Properties predicted by machine learning (not simulated directly).

At the ML-r²SCAN level, cubic Ti-Mg compound TiMg12 (Im-3) shows a bulk over shear modulus of 1.74.
At the ML-r²SCAN level, monoclinic SmTaO4 (samarium tantalate) (C2/c) shows a bulk over shear modulus of 2.17.
At the ML-r²SCAN level, Mg3Cu2In18 (Fd-3m) shows a bulk over shear modulus of 4.37.
At the ML-r²SCAN+U level, monoclinic barium aluminum molybdenum oxide (Ba6AlMo3O14) (C2) shows a bulk over shear modulus of 2.01.
According to ML-r²SCAN, triclinic CaMgP2O7 (calcium magnesium pyrophosphate) (P-1) has a bulk over shear modulus of 1.77.
At the ML-r²SCAN level, tetragonal Ba-Pt-Cu compound Ba2Pt7Cu18 (P4mm) shows a bulk over shear modulus of 2.90.
At the ML-r²SCAN level, YCo2RuC (P4/mmm) shows a bulk over shear modulus of 1.99.
According to ML-r²SCAN, monoclinic yttrium titanium selenide (YTi2Se4) (C2/m) has a bulk over shear modulus of 1.65.
According to ML-r²SCAN, orthorhombic Ta-Pt compound Ta5Pt3 (Cmmm) has a bulk over shear modulus of 2.99.
According to ML-r²SCAN+U, Ca4La2Mn2O11 (P21) has a bulk over shear modulus of 1.94.
At the ML-r²SCAN level, tetragonal Sr-Mg-Ga-Al compound SrMgGa2Al (I-4m2) shows a bulk over shear modulus of 1.206.
According to ML-r²SCAN, trigonal Th-Pt-In compound ThPtIn (P3m1) has a bulk over shear modulus of 2.99.
At the ML-r²SCAN level, Hf12Sc3Nb3Sn3O41 (C2/m) shows a bulk over shear modulus of 2.07.
According to ML-r²SCAN, cubic hafnium manganese tin germanide (HfMnSnGe3) (P-43m) has a bulk over shear modulus of 1.58.
At the ML-r²SCAN level, orthorhombic Ru-Y-Pd compound RuY2Pd (Cmcm) shows a bulk over shear modulus of 2.54.
At the ML-r²SCAN level, orthorhombic Zn-Cu-Ag-Au compound Zn2Cu2AgAu (Ibam) shows a bulk over shear modulus of 3.89.
According to ML-r²SCAN, monoclinic Sr2SbMg (P21/m) has a bulk over shear modulus of 1.56.
At the ML-r²SCAN level, orthorhombic Li-Zn-Fe-Ir compound LiZn2Fe3Ir6 (Imm2) shows a bulk over shear modulus of 2.26.
At the ML-r²SCAN+rVV10 level, Sr2MnAs2 (Cmc21) shows a bulk over shear modulus of 1.64.
According to ML-r²SCAN, monoclinic magnesium gallium cobalt silicide (Mg6Ga3CoSi8) (C2/m) has a bulk over shear modulus of 2.23.
At the ML-r²SCAN level, hexagonal Nb4GaC2S (P-6m2) shows a bulk over shear modulus of 1.70.
According to ML-r²SCAN, tetragonal Ca-Mn-Zn compound CaMnZn2 (P4/mmm) has a bulk over shear modulus of 1.62.
At the ML-r²SCAN level, tetragonal Eu-Ir-Zn compound EuIr2Zn2 (I4/mmm) shows a bulk over shear modulus of 3.82.
According to ML-r²SCAN+rVV10, triclinic C16H20Ba2NiS2O22 (P-1) has a bulk over shear modulus of 2.36.
According to ML-r²SCAN, monoclinic Na5SiP3 (P21/c) has a bulk over shear modulus of 1.73.
At the ML-r²SCAN level, orthorhombic calcium lanthanum germanide (Ca5La5Ge6) (Amm2) shows a bulk over shear modulus of 1.44.
According to ML-r²SCAN, trigonal strontium calcium tin germanide (SrCa3Sn4Ge4) (P3m1) has a bulk over shear modulus of 1.49.
According to ML-r²SCAN, orthorhombic Zr6C4Sb (Cmcm) has a bulk over shear modulus of 1.49.
According to ML-r²SCAN+U, CsK2Ca4Mn3F18 (P-1) has a bulk over shear modulus of 2.10.
At the ML-r²SCAN+rVV10 level, orthorhombic barium manganese zirconium telluride (Ba2MnZrTe5) (Cmc21) shows a bulk over shear modulus of 1.88.
At the ML-r²SCAN level, monoclinic lithium manganese sulfide (LiMnS4) (P21/c) shows a bulk over shear modulus of 1.59.
At the ML-r²SCAN+U level, Hf7ZrMn16O48 (P21/m) shows a bulk over shear modulus of 1.85.